- BaRh(CO$_{4}$)$_{2}$ in C2/m, No. 12: ML-r2SCAN+U vibrational Helmholtz free energy at 1000 K -164 meV atom⁻¹
- InZr$_{3}$As$_{2}$ in P6$_{3}$/mmc, No. 194: ML-r2SCAN vibrational Helmholtz free energy at 1000 K -403 meV atom⁻¹
- BaCd$_{3}$O$_{4}$ in Pmmm, No. 47: ML-r2SCAN vibrational Helmholtz free energy at 1000 K -358 meV atom⁻¹
- Na$_{4}$CeSb$_{3}$Se$_{4}$S$_{4}$ in P1, No. 1: ML-r2SCAN vibrational Helmholtz free energy at 1000 K -457 meV atom⁻¹
- CaGe(CO$_{3}$)$_{2}$ in R$\bar{3}$, No. 148: ML-r2SCAN+U vibrational Helmholtz free energy at 1000 K -165 meV atom⁻¹
- PrScO3 in Pnma: ML-r2SCAN vibrational Helmholtz free energy at 1000 K -235 meV atom⁻¹
- MnHfRuO$_{6}$ in P4$_{2}$nm, No. 102: ML-r2SCAN+U vibrational Helmholtz free energy at 1000 K -190 meV atom⁻¹
- CaAl$_{2}$Te$_{2}$S$_{2}$ in Cccm, No. 66: ML-r2SCAN vibrational Helmholtz free energy at 1000 K -388 meV atom⁻¹
- Mn$_{2}$Nb$_{6}$Co$_{2}$N$_{3}$ in Fd$\bar{3}$m, No. 227: ML-r2SCAN vibrational Helmholtz free energy at 1000 K -288 meV atom⁻¹
- AuSc2F12 in P-1: ML-r2SCAN+rVV10 vibrational Helmholtz free energy at 1000 K -286 meV atom⁻¹
- CoIn$_{2}$GaO$_{6}$ in R$\bar{3}$, No. 148: ML-r2SCAN+U vibrational Helmholtz free energy at 1000 K -198 meV atom⁻¹
- RbIO$_{4}$ (rubidium periodate) in Pnma, No. 62: ML-r2SCAN vibrational Helmholtz free energy at 1000 K -342 meV atom⁻¹
- Ga$_{8}$SiO$_{14}$ in Pmc2$_{1}$, No. 26: ML-r2SCAN vibrational Helmholtz free energy at 1000 K -183 meV atom⁻¹
- HoVS4 in I41/amd: ML-r2SCAN vibrational Helmholtz free energy at 1000 K -341 meV atom⁻¹
- Zr$_{6}$B$_{3}$Ba$_{2}$ in C2/m, No. 12: ML-r2SCAN vibrational Helmholtz free energy at 1000 K -365 meV atom⁻¹
- La$_{6}$RhSe$_{5}$ in Amm2, No. 38: ML-r2SCAN+rVV10 vibrational Helmholtz free energy at 1000 K -485 meV atom⁻¹
- ZrTeSe$_{2}$ in P2$_{1}$/m, No. 11: ML-r2SCAN+rVV10 vibrational Helmholtz free energy at 1000 K -441 meV atom⁻¹
- YOF (yttrium oxyfluoride) in R$\bar{3}$m, No. 166: ML-r2SCAN vibrational Helmholtz free energy at 1000 K -240 meV atom⁻¹
- RhSbS in P21/c: ML-r2SCAN vibrational Helmholtz free energy at 1000 K -326 meV atom⁻¹
- Ta4Ti3Rh in R3m: ML-r2SCAN vibrational Helmholtz free energy at 1000 K -401 meV atom⁻¹
- Rb$_{2}$KTlI$_{4}$ in P2/m, No. 10: ML-r2SCAN+rVV10 vibrational Helmholtz free energy at 1000 K -641 meV atom⁻¹
- MgAl2Te3S in P21/c: ML-r2SCAN+rVV10 vibrational Helmholtz free energy at 1000 K -398 meV atom⁻¹
- Be$_{3}$AlH$_{9}$ in Cc, No. 9: ML-r2SCAN vibrational Helmholtz free energy at 1000 K 42 meV atom⁻¹
- LiBeTiF$_{7}$ in R3, No. 146: ML-r2SCAN vibrational Helmholtz free energy at 1000 K -232 meV atom⁻¹